Estimates, from a fitted model

For each compound: ML-estimated phonon thermal conductivity [W/(m K)]; ML-estimated highest optical mode frequency [wavenumbers]
GdSbK: 1.84, 174
MnTiNi2Sb2: 3.28, 274
Be0.88Cd0.12Te: 13.1, 518
MgPAg (space group Pnma): 1.67, 309
Ba7As9Al4: 1.02, 341
MnNi0.7Pt0.3: 11.2, 271
ScNi2P2 (space group I4/mmm): 8.5, 480
Eu3Ge2P4: 2.72, 344
Dy3Mg0.5SiSe5.6S1.4: 1.11, 457
MoSO: 39.2, 656
Mg2YbAs2: 3.98, 272
Ti0.86CoGe0.03Sb0.97: 9.4, 276
GaBaBS4: 1.52, 785
PrRh4Sb12: 1.92, 223
ordered Ga0.5Al0.5Se (space group I4/mcm): 2.97, 432
Ca3SbP: 2.04, 270
ZrAs2Te (space group Im-3): 4.32, 247
CoTaSi: 19.7, 457
BrCoSn: 2.19, 263
RuGe3: 3.24, 289
Rb4Ge5Bi12S27: 0.56, 379
Zn4Li3Ba5Sb3As4: 1.44, 312
AgBiSe0.8S1.2: 0.52, 247
Tm7Mn2O2: 4.83, 339